rhombohedral SrGd2B2O6F2 (R3m, No. 160); ML-r2SCAN meta-GGA; rigidity modulus: 45.0 GPa
Pt2Pb (P4/mmm); ML-r2SCAN meta-GGA; rigidity modulus: 36.3 GPa
rhombohedral barium platinum chromium oxide BaPtCr2O6 (R3, No. 146); ML-r2SCAN+U; rigidity modulus: 67 GPa
triclinic Ra2LiCr4Si8O24 (P-1, No. 2); ML-r2SCAN meta-GGA; rigidity modulus: 51 GPa
monoclinic NH4HS2O7 (P21/c, No. 14); ML-r2SCAN+rVV10; rigidity modulus: 11.2 GPa
monoclinic yttrium niobium silver sulfide YNbAg4S6 (P21, No. 4); ML-r2SCAN+rVV10; rigidity modulus: 12.4 GPa
orthorhombic magnesium platinum phosphide MgPt2P (Pnma, No. 62); ML-r2SCAN meta-GGA; rigidity modulus: 45.0 GPa
rhombohedral magnesium cobalt chromium sulfide Mg2Co3CrS8 (R-3m, No. 166); ML-r2SCAN+rVV10; rigidity modulus: 42.0 GPa
triclinic Ge9H11NOSe (P-1, No. 2); ML-r2SCAN+rVV10; rigidity modulus: 7.6 GPa
orthorhombic cadmium beryllium selenide CdBeSe2 (Pmc21, No. 26); ML-r2SCAN+rVV10; rigidity modulus: 27.5 GPa
orthorhombic AlO(NO3) (Pnma, No. 62); ML-r2SCAN meta-GGA; rigidity modulus: 34.2 GPa
orthorhombic Al2GaNi4Ag2Ir2 (Cmce, No. 64); ML-r2SCAN meta-GGA; rigidity modulus: 68 GPa